Surrogate-model predictions

| Crystal | Symmetry | System | Functional | Remark | Result |
|---|---|---|---|---|---|
| rutile SnO2 | - | first-neighbour pair formed by substitutional Br on the O site and interstitial Cl | estimated HSE06 | - | binding energy for Br_O(+1) + Cl_i(+1) → Br_O–Cl_i(+2) -0.26 eV |
| alpha-quartz GeO2 | P3121 | Ga_Ge-Zr_Ge complex | ML-predicted HSE06 | shallow levels aren't counted | transition level above valence band (0/-1) 1.63 eV |
| alpha-quartz SiO2 | - | first-neighbour pair formed by a vacant Si site and Se at a site normally held by O | ML-predicted HSE06 | shallow levels aren't counted | ε(0/-1) above the valence band maximum 5.15 eV |
| β-Si3N4 | - | substitutional Ca on the Si site and Mg at a site normally held by Si side by side | estimated HSE06 | shallow levels aren't counted | (-1/-2) level measured from the valence band maximum 1.77 eV |
| La2O3 | - | diffusing I interstitials with charge +3, hexagonal | ML-predicted r2SCAN | - | rate-limiting migration barrier 1.39 eV |
| SiC | P63mc | zinc migration by the vacancy mechanism, 4H, on C's site, paired with a vacancy of C, charge +2 | ML-estimated HSE06 | - | hopping barrier for long-range diffusion 4.37 eV |
| C | Fd-3m | vacancy-mediated cobalt diffusion, diamond-cubic, on C's site, paired with a vacancy of C, charge 0 | ML-predicted r2SCAN | - | rate-limiting migration barrier 6.56 eV |
| romarchite (SnO) | - | F on O's site next to interstitial N | ML-predicted HSE06 | - | binding energy with the Fermi level at the valence band's top -0.07 eV |
| B4 ZnO | - | interstitial Cr with the Be_i defect as its nearest neighbour | ML-predicted HSE06 | - | binding energy for E_F pinned at mid-gap -0.86 eV |
| wurtzite AlN | - | complex of a C atom occupying a N site and Sr in place of one Al atom | estimated HSE06 | - | binding energy for C_N(-1) + Sr_Al(-1) → C_N–Sr_Al(-2) -0.88 eV |
| rock-salt MgO | - | complex of a Nb_Mg substitution and a vacant Mg site | ML-estimated HSE06 | - | binding energy for all-neutral constituents 9.21 eV |
| polar orthorhombic HfO2 | - | P at a Hf site next to a vacant Hf site | ML-predicted HSE06 | shallow levels aren't counted | location of ε(-5/-7) above the valence band edge 5.68 eV |
| zinc-blende InP | F-43m | substitutional Mn on the In sublattice beside substitutional C on the P sublattice | ML-HSE06 | shallow levels aren't counted | transition level above valence band (0/-1) 0.64 eV |
| wurtzite GaN | P63mc | extra N atom between lattice sites as a nearest neighbour of substitutional Te on the N site | surrogate HSE06 | shallow levels aren't counted | thermodynamic charge transition level (+1/0) from the valence band 1.7 eV |
| SrTiO3 | I4/mcm | Cl migration by the vacancy mechanism, tetragonal, on O's site, paired with a vacancy of O, charge +1 | ML-r2SCAN | - | kinetic barrier to long-range diffusion 2.08 eV |
| rhombohedral LaAlO3 | R-3c | complex of an Al_La substitution and a vacant La site | surrogate HSE06 | shallow levels aren't counted | CBM-referenced depth of ε(0/-1) 4.75 eV |